Rough figures, taken from calculations and perturbed at random

Task: estimate the approximate hybrid DFT (HSE06) result for Al on Hf's site next to Ba on Hf's site in monoclinic HfO2 [P21/c] (remark: the host may rearrange around Al_Hf–Ba_Hf(-1)).
Answer: E(3−/−) - E$_{VBM}$ 2.12 eV

Task: estimate the approximate hybrid DFT (HSE06) result for a Sn atom occupying a Ga lattice site complexed with a Ga monovacancy (Sn$_\text{Ga}$–V$_\text{Ga}$) in wurtzite gallium nitride [P6$_{3}$mc, hexagonal].
Answer: E$_{CBM}$ - E(2−/−) 1.02 eV

Q: What does approximate hybrid DFT (HSE06) give for a Cd atom occupying a Ga lattice site complexed with a Zn atom occupying a Ga lattice site (Cd$_\text{Ga}$–Zn$_\text{Ga}$) in zinc-blende gallium phosphide [F$\bar{4}$3m, cubic]?
A: The pairing energy for Cd$_\text{Ga}$′ + Zn$_\text{Ga}$′ + h⁺ → (Cd$_\text{Ga}$–Zn$_\text{Ga}$)′ (positive = bound) is -0.06 eV.

Task: estimate the approximate hybrid DFT (HSE06) result for an In atom occupying a Ga lattice site complexed with a Zn atom occupying a Ga lattice site (In$_\text{Ga}$–Zn$_\text{Ga}$) in beta-gallium oxide.
Answer: pairing energy for Fermi level at the conduction band minimum (positive = bound) 0.01 eV

Q: What does approximate hybrid DFT (HSE06) give for a N atom occupying an O lattice site complexed with a Ga monovacancy (N$_\text{O}$–V$_\text{Ga}$) in InGaZnO$_{4}$ (IGZO) [P2/m, monoclinic] (an ordered alloy) (remark: the host may rearrange around N_O–v_Ga(+4); N_O–v_Ga(+4) may not be converged; the host may rearrange around N_O–v_Ga(+2))?
A: The E(2+/4+) - E$_{VBM}$ is 1.02 eV.

Task: estimate the approximate hybrid DFT (HSE06) result for Al on Si's site next to interstitial H in alpha-quartz SiO2 [P3221] (remark: Al_Si–H_i(-2) is lower with its parts further apart).
Answer: E(2−/0) - E$_{VBM}$ 6.85 eV

Task: estimate the approximate hybrid DFT (HSE06) result for C on the Si site complexed with a Si monovacancy (C$_\text{Si}$–V$_\text{Si}$) in 4H-silicon carbide (remark: C_Si–v_Si(+1) can rearrange into a lower defect; C_Si–v_Si can rearrange into a lower defect; v_Si can rearrange into a lower defect).
Answer: pairing energy for C$_\text{Si}^{×}$ + V$_\text{Si}^{×}$ + h⁺ → (C$_\text{Si}$–V$_\text{Si}$)$^{•}$ (positive = bound) 0.49 eV

Q: What does approximate hybrid DFT (HSE06) give for a C atom occupying an Al lattice site complexed with a C atom occupying an O lattice site (C$_\text{Al}$–C$_\text{O}$) in corundum (alumina) (remark: a level of C_Al–C_O may be missing)?
A: The pairing energy for neutral pair from neutral constituents (positive = bound) is 5.62 eV.

Q: What does approximate hybrid DFT (HSE06) give for a substitutional Au impurity complexed with a substitutional B impurity (Au$_\text{Si}$–B$_\text{Si}$) in c-silicon?
A: The pairing energy for Au$_\text{Si}^{×}$ + B$_\text{Si}$′ → (Au$_\text{Si}$–B$_\text{Si}$)′ (positive = bound) is -0.17 eV.

Q: What does approximate hybrid DFT (HSE06) give for C on N's site next to O on N's site in β-Si3N4 [P63/m] (remark: C_N–O_N(-1) has rearranged away from the named sites; the host may rearrange around C_N–O_N(-1))?
A: The E$_{CBM}$ - E(−/0) is 1.21 eV.

Task: estimate the approximate hybrid DFT (HSE06) result for a substitutional N impurity complexed with a substitutional Si impurity (N$_\text{Ge}$–Si$_\text{Ge}$) in diamond-cubic germanium.
Answer: pairing energy for neutral pair from neutral constituents (positive = bound) 0.39 eV

Q: What does approximate hybrid DFT (HSE06) give for a Cl atom occupying an O lattice site complexed with an O monovacancy (Cl$_\text{O}$–V$_\text{O}$) in B4 zinc oxide?
A: The pairing energy for Cl$_\text{O}^{•}$ + V$_\text{O}^{••}$ → (Cl$_\text{O}$–V$_\text{O}$)$^{•••}$ (positive = bound) is -0.7 eV.

Task: estimate the approximate DFT (r2SCAN) result for diffusion of Al-site Ta via Al vacancies in fcc aluminum [Fm$\bar{3}$m, cubic].
Answer: migration energy (E$_{m}$) for three-dimensional transport 2.61 eV

Task: estimate the approximate hybrid DFT (HSE06) result for a Si atom occupying an Al lattice site complexed with a N monovacancy (Si$_\text{Al}$–V$_\text{N}$) in w-aluminum nitride.
Answer: E(3−/−) - E$_{VBM}$ 4.93 eV

Task: estimate the approximate hybrid DFT (HSE06) result for F on O's site next to a vacancy of Sc in cubic Sc2O3 [Ia-3] (remark: the host may rearrange around F_O–v_Sc(+1)).
Answer: pairing energy for F$_\text{O}^{•}$ + V$_\text{Sc}^{×}$ → (F$_\text{O}$–V$_\text{Sc}$)$^{•}$ (positive = bound) 0.64 eV

Q: What does approximate DFT (r2SCAN) give for diffusion of interstitial Cl in hexagonal lanthanum oxide [P$\bar{3}$m1, trigonal] (q=-1) (remark: In r2SCAN a form with the displaced host atom further from the guest, or the host further rearranged, lies up to 0.4 eV below the lowest compact form)?
A: The (0 0 1) in-plane migration barrier is 1.75 eV.

Task: estimate the approximate hybrid DFT (HSE06) result for an oxygen divacancy (V$_\text{O}$–V$_\text{O}$) in rutile (titanium dioxide) (remark: sensitive to the host's soft mode).
Answer: pairing energy for neutral pair from neutral constituents (positive = bound) 0.23 eV

Task: estimate the approximate hybrid DFT (HSE06) result for a C atom occupying a B lattice site complexed with a H interstitial (C$_\text{B}$–H$_\text{i}$) in zinc-blende boron nitride.
Answer: pairing energy for Fermi level at the conduction band minimum (positive = bound) 2.19 eV

Q: What does approximate hybrid DFT (HSE06) give for a Hf monovacancy (V$_\text{Hf}$) in ordered Hf$_{0.5}$Zr$_{0.5}$O$_{2}$ [Pc, monoclinic] (an ordered alloy) (remark: v_Hf can rearrange into a lower defect)?
A: The E(4−/2−) - E$_{VBM}$ is 1.8 eV.

Q: What does approximate hybrid DFT (HSE06) give for a F atom occupying an O lattice site complexed with a N atom occupying an O lattice site (F$_\text{O}$–N$_\text{O}$) in zircon-type ZrSiO$_{4}$ (remark: F_O–N_O(+5) may not be converged; the host may rearrange around F_O–N_O(+5))?
A: The E(2+/5+) - E$_{VBM}$ is 0.87 eV.

Q: What does approximate hybrid DFT (HSE06) give for a N atom occupying an O lattice site complexed with a N atom occupying an O lattice site (N$_\text{O}$–N$_\text{O}$) in monoclinic zirconia [P2$_{1}$/c, monoclinic] (remark: N_O–N_O(+6) may not be converged)?
A: The pairing energy for N$_\text{O}^{••}$ + N$_\text{O}^{••••}$ → (N$_\text{O}$–N$_\text{O}$)$^{••••••}$ (positive = bound) is 1.4 eV.

Q: What does approximate hybrid DFT (HSE06) give for a Cl atom occupying a S lattice site complexed with a N atom occupying a S lattice site (Cl$_\text{S}$–N$_\text{S}$) in tungstenite (tungsten disulfide) [P6$_{3}$/mmc, hexagonal]?
A: The pairing energy for Fermi level at the valence band maximum (positive = bound) is 0.52 eV.

Task: estimate the approximate DFT (r2SCAN) result for diffusion of interstitial Mg in orthorhombic disilicon dinitride oxide [Cmc2$_{1}$, orthorhombic] (q=+2).
Answer: migration barrier E$_{m}$ in the [0 0 1] direction 0.47 eV

Q: What does approximate hybrid DFT (HSE06) give for a F atom occupying an O lattice site complexed with an O monovacancy (F$_\text{O}$–V$_\text{O}$) in quartz-type germanium dioxide (remark: F_O–v_O(+3) may not be converged)?
A: The pairing energy for Fermi level at the host's own trapped hole's level (positive = bound) is -0.28 eV.